Approximate values from a learned model:

At the ML-r²SCAN+rVV10 level, C80Nb12H8 glass (2.766 g/cc) (remark: a learned potential made the glass) shows a Young's modulus of 441 GPa.
According to ML-r²SCAN with HSE06's shift, Sc0.53Hf0.47O1.116N0.413 glass (remark: a learned potential made the glass; this method failed a lab check) has an estimated Tauc gap of 3.71 eV.
At the ML-r2SCAN level, Ca4Cu3Ga (space group Pmm2) shows a plasma frequency of 3.90 eV.
At the ML-HSE06+SOC level, the junction between AlxGa1−xAs (x = 0.625) and In0.0625Al0.25Ga0.6875P on GaAs(001) (remark: this method failed a lab check) shows a hole barrier from the first layer into the second of 0.11 eV.
According to ML-r2SCAN, the TbZr2VFe2O11 (017) surface (space group Immm) has a surface energy of 0.96 J/m².
According to ML-r2SCAN, Sr3Al2N4 (space group C2/c) (for T = 300 K) has an isotopically pure lattice thermal conductivity of 4.5 W/(m K).
At the ML-r²SCAN+rVV10 level, the Rb2PdH4 (201) surface (space group P4_2/mnm) (from the bulk band edges) shows an ionization energy of 4.66 eV.
According to ML-r2SCAN, Ba3AlSe4 (space group Pnma) (for T = 300 K) has an isotopically pure lattice thermal conductivity of 0.63 W/(m K).
According to ML-r²SCAN+rVV10, Nb as a dilute alloying solute in elemental tin (Sn) (space group C2/m) has a heat of solution from its element of 1.89 eV.
According to ML-r²SCAN+rVV10, the Cr(110)/CaF2(110) (fluorite type) interface (remark: this method failed a lab check) has a work of separation of 0.72 J/m².
At the ML-r2SCAN level, a V_Ru^× center in BaRuP (space group P4/nmm) (ruthenium chemical potential at its upper limit) shows a formation energy of 1.67 eV.
At the ML-r2SCAN level, NaAcCr2O8 (space group I-4m2) shows a shear modulus of 20.9 GPa.
At the ML-HSE06 level, Al3FeSbO7 (space group P-1) shows an estimated band gap of 2.78 eV.
According to ML-r2SCAN, calcium tin oxide (CaSnO3) (space group R-3) has a bulk modulus of 136 GPa.
At the ML-r²SCAN+rVV10, from the Fermi surface level, ScOs4B4 (space group P4_2/n) shows a mean plasma frequency of 2.11 eV.
At the ML-r2SCAN level, Sr5Si2BiN7 (space group P-4) shows a hole mass of 1.54 m_e.
At the ML-r²SCAN+rVV10 level, 46.3SiO2-40.7MgO-13Al2O3 glass (mol%) (remark: a learned potential made the glass) shows a Young's modulus of 101 GPa.
According to ML-r²SCAN and r²SCAN+rVV10, Cs3Al2Sb3 (space group P2_1/m) has a static dielectric constant of 11.3.
At the ML-HSE06+SOC level, InAs0.375P0.5625Sb0.0625/In0.1875Al0.8125As0.1875Sb0.8125 on InP(110) (remark: this method failed a lab check) shows a hole barrier from the first layer into the second of -0.50 eV.
According to ML-r2SCAN, Y7NbPd40Sn8 (space group I4/mmm) has an estimated band gap of 0.00 eV.
According to ML-r2SCAN, CaMgPd5P2 (space group P4/mmm) has a shear modulus of 53 GPa.
At the ML-r²SCAN with HSE06 band edges level, Fe5Si3 on 3C-SiC(001) (remark: this method failed a lab check) shows an electron barrier of 0.42 eV.
According to an ML model of the study of a defect (r²SCAN, against HSE06's band edges), N on C's site in C9H21P (space group P-1) (remark: further charges may be stable) has a defect's formation energy in mid-gap, under the growth that favours it of 1.65 eV.
According to ML-r²SCAN+rVV10, Ru(10-10)/monolayer PtS2 has a unrelaxed work of separation of 3.37 J/m².
At the ML-r2SCAN level, HfTa3Ni7Ag3 (space group P-4m2) (remark: without LO-TO splitting) shows a highest zone-center phonon of 248 cm⁻¹.
According to ML-r2SCAN, 63SiO2-20.5La2O3-16.4Al2O3 glass (mol%) (remark: a learned potential made the glass) has a formation energy of -3.24 eV/atom.
According to ML-r2SCAN, the CsKEr2Ti4O12 (001) surface (space group P2_1/m) has a surface energy of 0.18 J/m².
At the ML-r²SCAN+rVV10 with HSE06 band edges level, cubic SnTe(111) grown on cubic Si(111), coincidence cell 2 shows a valence offset (film less substrate) of 0.59 eV.
At the ML-HSE06+SOC level, the junction between In0.375Ga0.625As0.9375Sb0.0625 and In0.1875Al0.8125As0.8125P0.1875 on GaAs(001) (remark: this method failed a lab check) shows a hole barrier from the first layer into the second of 0.75 eV.
At the ML-r2SCAN level, the (217) surface of Ta3V4 (space group I4/mmm) shows a surface energy of 2.67 J/m².
At the ML-r2SCAN level, ordered Na1.5Li0.5O (space group Ibam) (for T = 300 K) shows an isotopically pure lattice thermal conductivity of 4.4 W/(m K).
According to ML-HSE06+SOC, the junction between In0.875Al0.0625Ga0.0625As and InxGa1−xSb (x = 0.0625) on GaAs0.4375Sb0.5625(110) (remark: this method failed a lab check) has an electron barrier from the first layer into the second of 0.71 eV.